Surrogate-model predictions

CuBS₂ (101) covered by MgPd (100)
functional: ML-r2SCAN+rVV10
remark: this method failed a lab check: work of separation
work of separation W_sep: 1.78 J/m²

Ta₂C (011̄1) covered by TaN (112̄0) [P6̄2m]
functional: ML-r2SCAN+rVV10
work of separation W_sep: 3.8 J/m²